Machine-learning estimates, not calculations

surrogate HSE06 hybrid DFT run on wurtzite gallium(III) nitride, (Hf_Ga–Ni_i) defect complex (remark: shallow levels aren't counted) finished: transition level above valence band (+2/+1) = 1.26 eV
estimated HSE06 hybrid DFT run on cubic scandia [Ia-3, no. 206], Zr incorporated on the Sc sublattice neighboring a vanadium interstitial defect finished: binding energy (positive if they attract) (Zr_Sc(-1) + vanadium_i(0) → Zr_Sc–vanadium_i(-1)) = 0.91 eV
ML-HSE06 hybrid DFT run on wurtzite zinc(II) oxide [P63mc, no. 186], (Re_Zn–H_i) defect complex finished: binding energy (positive if they attract) (between neutral defects) = -0.23 eV
estimated HSE06 hybrid DFT run on monoclinic zirconium dioxide, interstitial vanadium diffusion, +3 charge state finished: migration barrier = 2.3 eV
ML-estimated HSE06 hybrid DFT run on zinc blende Si0.5Ge0.5, (Se_Si–Si_i) defect complex, ordered alloy finished: binding energy (positive if they attract) (Fermi level at mid-gap) = 0.98 eV
surrogate HSE06 hybrid DFT run on monoclinic hafnia [P21/c, no. 14], (Hf_O–N_O) defect complex (remark: shallow levels aren't counted) finished: transition level above valence band (+3/+1) = 3.42 eV
ML-predicted HSE06 hybrid DFT run on bixbyite In2O3 [Ia-3], Be on In's site next to Si on In's site (remark: shallow levels aren't counted) finished: transition level above valence band (+1/0) = 1.22 eV
surrogate HSE06 hybrid DFT run on β-gallium(III) oxide [C2/m, no. 12], (Co_i–Co_i) defect complex finished: binding energy (positive if they attract) (Co_i(+1) + Co_i(+1) + 2 e⁻ → Co_i–Co_i(0)) = -0.12 eV